About these data: all values are estimated by a machine-learned model of the named method and are neither calculated nor measured. Some random noise has been added.

The Eb for neutral pair from neutral constituents (positive = bound) that ML-estimated HSE06 assigns to a silver–niobium defect pair (Ag_Ge–Nb_i) in Ge is 2.3 eV.
Note that the ML-estimated HSE06 binding energy (neutral pair from neutral constituents, energy released on pairing) for Fe on Si's site next to P on Si's site in zinc-blende SiGe (F-43m, an ordered alloy) is 1.68 eV.
Note on the complex formed when an extra N atom between lattice sites joins a monovacancy with two As substituted in its first shell in Ge: interstitial detachment energy (cost of moving the added interstitial far from the cluster, all species neutral) with ML-estimated HSE06 is about 2.2 eV.
Note that the ML-estimated HSE06 binding energy Eb (positive means attraction) for neutral defects for a defect pair of interstitial Co and Si-site Ni (Co_i–Ni_Si) in zinc-blende SiGe (an ordered alloy) is 1.66 eV.
The ML-estimated HSE06 result for the neutral-interstitial binding energy of a vacant site bordered by two Sb in substitutional positions in diamond cubic Si with Ag at an interstitial site attached is about 3.68 eV.
The binding energy (positive if they attract) (between neutral defects) that ML-estimated HSE06 assigns to the complex formed by substitutional Mg and substitutional W ($\mathrm{Mg_{Si}}$–$\mathrm{W_{Si}}$) in diamond cubic silicon is about 1.20 eV.
The association energy (neutral pair from neutral constituents, isolated defects minus complex) obtained with ML-estimated HSE06 for Sc on Si's site next to W on Ge's site in zinc-blende SiGe (F-43m, an ordered alloy) is 1.5 eV.
We consider an extra Pd atom between lattice sites bound to a single N2V defect in diamond-cubic Ge (Fd-3m), for which the ML-estimated HSE06 interstitial binding energy (relative to the existing neutral cluster and a distant neutral interstitial, positive if bound) is 2.6 eV.
Our ML-estimated HSE06 estimate of the total vacancy-dopant binding energy for the vacancy-dopant cluster In4V in germanium (remark: all defects neutral) is 4.3 eV.
For the interstitial-to-cluster binding energy for a vacancy with three Si on neighbouring lattice sites in diamond-cubic germanium (Fd-3m) with an interstitial Co atom attached (remark: all defects neutral), the ML-estimated HSE06 value is about 4.17 eV.
For a single C interstitial bound to a dopant-vacancy complex of composition C2V in diamond-cubic Ge (Fd-3m), the ML-estimated HSE06 interstitial trapping energy (energy before capture minus energy after, neutral charge states throughout) is 5.2 eV.
The ML-estimated HSE06 number for the complex binding energy for neutral pair from neutral constituents (positive means attraction) of interstitial Ni next to interstitial Zn in diamond-cubic Ge (Fd-3m) is 1.07 eV.
The Eb (positive = bound) for neutral pair from neutral constituents that ML-estimated HSE06 assigns to Sb on Si's site next to interstitial Fe in diamond cubic Si (Fd-3m) is 0.2 eV.
